Surrogate-model predictions

Calculations on Be at an Al site next to substitutional Ge on the Al sublattice in α-Al2O3 (R-3c) with ML-predicted HSE06 (remark: shallow levels aren't counted) yield a E(-2/-4) − E_VBM of 8.09 eV.
Calculations on Cl replacing a N atom paired with Sc at a Ga site in wurtzite GaN (P63mc) with ML-HSE06 (remark: shallow levels aren't counted) yield a transition level for +2/0 relative to the VBM of 3.01 eV.
Calculations on Ca on Zn's site next to Mn on Zn's site in zinc-blende ZnS with surrogate HSE06 (remark: shallow levels aren't counted) yield a ε(0/-1) referenced to the valence band edge of 2.71 eV.
Calculations on the Ba_Al-Lu_Al pair in w-AlN with ML-predicted HSE06 (remark: shallow levels aren't counted) yield a (+2/+1) level measured from the valence band maximum of 0.11 eV.
Calculations on Al occupying one Hf site directly beside P substituting for Hf in HfZrO4 (Pc) (an ordered alloy) with ML-estimated HSE06 (remark: shallow levels aren't counted) yield a 0/-2 ionization level above the VBM of 4.43 eV.
Calculations on the O_S-Sc_W complex in 2H-WS2 with ML-estimated HSE06 (remark: shallow levels aren't counted) yield a E(-1/-2) − E_VBM of 0.74 eV.
Calculations on a vacancy of As next to interstitial Cr in In0.5Ga0.5As, with In and Ga in alternate (001) planes (the real alloy is mostly random) with ML-estimated HSE06 (remark: shallow levels aren't counted) yield a +1/0 thermodynamic level (from VBM) of 0.61 eV.
With estimated HSE06, we obtain for an extra, interstitial hydrogen atom next to a potassium interstitial in 2H-MoS2 (P63/mmc) (remark: shallow levels aren't counted) a +2/0 ionization level above the VBM of 0.56 eV.